Surrogate-model predictions

We ran surrogate HSE06 on Te at a site normally held by O paired with substitutional K on the Al site at nearest-neighbour distance in α-Al2O3 (space group R-3c) and found that its charge-neutral pair binding energy is 3.67 eV.
We ran ML-HSE06 on Cl on C's site next to S on C's site in zinc-blende SiC (remark: shallow levels aren't counted) and found that its +4/+3 ionization level above the VBM is 0.72 eV.
When one B atom in place of a host Ga atom next to the O_i defect in wurtzite GaN is calculated with ML-estimated HSE06, the binding energy (positive if they attract) (B_Ga(+1) + O_i(+1) → B_Ga–O_i(+2)) is 1.29 eV.
We ran estimated HSE06 on Na at a site normally held by Hf paired with a single N atom replacing O at nearest-neighbour distance in polar orthorhombic HfO2 (remark: shallow levels aren't counted) and found that its (-1/-2) level measured from the valence band maximum is 2.55 eV.
When a single N interstitial and a single Li interstitial on neighbouring sites in silicon is calculated with surrogate HSE06, the neutral-state association energy is 1.66 eV.
We ran ML-HSE06 on the Cu_Zn-Hf_Zn pair in wurtzite ZnO and found that its binding energy (positive if they attract) (Cu_Zn(0) + Hf_Zn(+2) + e⁻ → Cu_Zn–Hf_Zn(+1)) is 0.81 eV.
When a single H interstitial immediately neighbouring interstitial N in wurtzite AlN (space group P63mc) is calculated with ML-predicted HSE06, the binding energy when E_F lies at the conduction band's bottom is -0.71 eV.
When one Sr atom in place of a host Hf atom as a nearest neighbour of the F interstitial in HfZrO4 (space group Pc) (an ordered alloy) is calculated with surrogate HSE06 (remark: shallow levels aren't counted), the ε(0/-1) measured down from the conduction band edge is 4.63 eV.